A fitted model's guesses for possibly hypothetical materials

We ran ML-r2SCAN meta-GGA on NbVCo2Cu14Pt14 (Fmm2) and found that its ħω_p is 3.27 eV.